Surrogate-model predictions

Task: estimate the estimated HSE06 result for the Cl_C-Ga_C pair in 4H-SiC (P63mc) (remark: shallow levels aren't counted).
Answer: location of ε(0/-1) above the valence band edge 2.9 eV

Task: estimate the ML-HSE06 result for the 1NN complex of the Fe interstitial with substitutional P on the Si site in silicon (remark: shallow levels aren't counted).
Answer: position of the +1/0 level above the VBM 1.12 eV

Q: What does ML-HSE06 give for the Li_Hf-N_i pair in monoclinic HfO2 (remark: shallow levels aren't counted)?
A: The ε(-1/-2) referenced to the valence band edge is 3 eV.

Q: What does estimated HSE06 give for Be on Al's site next to Cl on O's site in α-Al2O3 (remark: shallow levels aren't counted)?
A: The +3/+2 thermodynamic level (from VBM) is 0.04 eV.

Task: estimate the estimated HSE06 result for the first-neighbour pair formed by the Cu interstitial and one Ti atom in place of a host Zr atom in monoclinic ZrO2 (P21/c) (remark: shallow levels aren't counted).
Answer: transition level for -1/-2 relative to the VBM 4.96 eV

Task: estimate the estimated HSE06 result for Cu at a site normally held by In and the Ge-on-In substitution side by side in bixbyite In2O3 (remark: shallow levels aren't counted).
Answer: location of ε(+1/0) above the valence band edge 0.99 eV

Q: What does surrogate HSE06 give for a complex of Ca at a site normally held by Ga and Na on the Ga sublattice at nearest-neighbour separation in wurtzite GaN (remark: shallow levels aren't counted)?
A: The transition level above valence band (0/-1) is 1 eV.

Q: What does surrogate HSE06 give for one C atom in place of a host Si atom directly beside one Cd atom in place of a host Zr atom in zircon-type ZrSiO4 (remark: shallow levels aren't counted)?
A: The location of ε(0/-1) above the valence band edge is 1.02 eV.